Surrogate-model predictions

{"compound": "I41/amd Sn(101) on Pbam Y4C5(010)", "method": "estimated r2SCAN+rVV10", "interfacial work of separation [J/m²]": 2.16}
{"compound": "AlB2-type yttrium disilicide (101̄0) on a KSnAs(101̄0) substrate", "method": "estimated r2SCAN+rVV10", "remark": "this method failed a lab check: work of separation", "interfacial work of separation [J/m²]": 0.78}
{"compound": "titanium(101̄1) on a CuBS₂(110) substrate", "method": "estimated r2SCAN+rVV10", "remark": "this method failed a lab check: work of separation", "interfacial work of separation [J/m²]": 3.2}
{"compound": "ruthenium diboride (001) on a SrCaGe(001) substrate", "method": "estimated r2SCAN+rVV10", "remark": "this method failed a lab check: work of separation", "interfacial work of separation [J/m²]": 2.25}
{"compound": "ruthenium(101̄0) on a tantalum diboride (0001) substrate", "method": "estimated r2SCAN+rVV10", "interfacial work of separation [J/m²]": 6.24}
{"compound": "Sm₂O₂Se(011̄1) on a potassium peroxide (110) substrate", "method": "estimated r2SCAN+rVV10", "interfacial work of separation [J/m²]": 0.8}
{"compound": "SrNbO₃(101) on a barium tungstate (001) substrate", "method": "estimated r2SCAN+rVV10", "remark": "this method failed a lab check: work of separation", "interfacial work of separation [J/m²]": 1.52}
{"compound": "thallium(0001) on a lithium niobate-structured lithium niobate (112̄0) substrate", "method": "estimated r2SCAN+rVV10", "remark": "this method failed a lab check: a work of adhesion's change between two substrates", "interfacial work of separation [J/m²]": 0.41}
{"compound": "palladium monosilicide (101) on a lanthanum monoselenide (100) substrate", "method": "estimated r2SCAN+rVV10", "interfacial work of separation [J/m²]": 1.83}
{"compound": "I4/mcm W5Si3(100) on Pn-3m Ag2O(100)", "method": "estimated r2SCAN+rVV10", "remark": "this method failed a lab check: work of separation", "interfacial work of separation [J/m²]": 3.49}
{"compound": "P6/mmm La10Si8O3(10-10) on Im-3m W(110)", "method": "estimated r2SCAN+rVV10", "interfacial work of separation [J/m²]": 3.07}
{"compound": "P63/mmc Co(10-10) on I4/mcm CuAl2(110)", "method": "estimated r2SCAN+rVV10", "interfacial work of separation [J/m²]": 3.95}
{"compound": "P4/mmm MnPt(001) on Pm-3m NdCd(110)", "method": "estimated r2SCAN+rVV10", "interfacial work of separation [J/m²]": 2.64}
{"compound": "iron(110) on a rock salt-structured tantalum carbide (110) substrate", "method": "estimated r2SCAN+rVV10", "remark": "this method has passed no lab check, and failed one on pairs that react", "interfacial work of separation [J/m²]": 4.74}
{"compound": "V₂MoO₈(010) on a lithium nitride (101̄0) substrate", "method": "estimated r2SCAN+rVV10", "interfacial work of separation [J/m²]": 2.43}
{"compound": "sodium(110) on an AuSn(101̄1) substrate", "method": "estimated r2SCAN+rVV10", "interfacial work of separation [J/m²]": 1.47}
{"compound": "CuPd(110) on a Ga-terminated 211 MAX-structured Ti₂GaC(0001) substrate", "method": "estimated r2SCAN+rVV10", "remark": "this method has passed no lab check, and failed one on pairs that react", "interfacial work of separation [J/m²]": 3.61}
{"compound": "strontium molybdate (001) on a Bi₂TeO₅(100) substrate", "method": "estimated r2SCAN+rVV10", "interfacial work of separation [J/m²]": 0.58}
{"compound": "Fm-3m PbTe(100) on P213 FeSi(100)", "method": "estimated r2SCAN+rVV10", "interfacial work of separation [J/m²]": 1.68}
{"compound": "RbLaS₂(101̄4) on a zinc tin antimonide (110) substrate", "method": "estimated r2SCAN+rVV10", "interfacial work of separation [J/m²]": 0.46}
{"compound": "trimolybdenum silicide (110) on a dititanium carbide (110) substrate", "method": "estimated r2SCAN+rVV10", "interfacial work of separation [J/m²]": 4.28}
{"compound": "silver(001) on a TiAl-terminated antiperovskite-structured Ti₃AlC(111) substrate", "method": "estimated r2SCAN+rVV10", "remark": "this method has passed no lab check, and failed one on pairs that react", "interfacial work of separation [J/m²]": 2.83}
{"compound": "antimony trisulfide (100) on a sodium oxide (110) substrate", "method": "estimated r2SCAN+rVV10", "interfacial work of separation [J/m²]": 0.62}
{"compound": "BaMoO₃(111) on a SiGe(110) substrate", "method": "estimated r2SCAN+rVV10", "remark": "this method failed a lab check: work of separation", "interfacial work of separation [J/m²]": 2.76}
{"compound": "tungsten carbide (101̄1) on an iron monoboride (001) substrate", "method": "estimated r2SCAN+rVV10", "interfacial work of separation [J/m²]": 4.04}
{"compound": "P63/mcm Zr5Si3(10-10) on P63/mmc La(0001)", "method": "estimated r2SCAN+rVV10", "interfacial work of separation [J/m²]": 2.54}
{"compound": "LaPb₃(100) on a boron arsenide (100) substrate", "method": "estimated r2SCAN+rVV10", "remark": "this method failed a lab check: work of separation", "interfacial work of separation [J/m²]": 1.91}
{"compound": "Nb₃B₄(001) on a molybdenum diphosphide (021) substrate", "method": "estimated r2SCAN+rVV10", "interfacial work of separation [J/m²]": 3.75}
{"compound": "scandium trialuminide (110) on a Mo₃Ga(110) substrate", "method": "estimated r2SCAN+rVV10", "interfacial work of separation [J/m²]": 4.54}
{"compound": "ScRh₃(100) on a TiRu(100) substrate", "method": "estimated r2SCAN+rVV10", "interfacial work of separation [J/m²]": 5.73}
{"compound": "P63/mmc Dy(10-10) on P63/mmc Sm(0001)", "method": "estimated r2SCAN+rVV10", "interfacial work of separation [J/m²]": 2.13}
{"compound": "dicalcium silicide (100) on a SrMg₂Sb₂(101̄1) substrate", "method": "estimated r2SCAN+rVV10", "interfacial work of separation [J/m²]": 0.97}